Surrogate-model predictions for known or invented materials (not simulated directly)

Calculations on the SrHfO3(010) [Pnma]/In2Ge2O7(111) [C2/m] interface with ML-r2SCAN+rVV10 with HSE06 band edges yield a valence-band edge of SrHfO3 above that of In2Ge2O7 of 0.85 eV.
With ML-r2SCAN+rVV10 with HSE06 band edges, we obtain for P42/mnm CoF2(100) on Pnma Sb2Se3(100) a valence-band edge of CoF2 above that of Sb2Se3 of -1.67 eV.
With ML-r2SCAN+rVV10 with HSE06 band edges, we obtain for the YAlO3(001) [Pnma]/LaAlO3(110) [Pm-3m] interface a valence-band edge of YAlO3 above that of LaAlO3 of -0.07 eV.
Calculations on the BaO2(001) [I4/mmm]/SrMoO4(001) [I4_1/a] interface with ML-r2SCAN+rVV10 with HSE06 band edges yield a valence-band edge of BaO2 above that of SrMoO4 of 2.12 eV.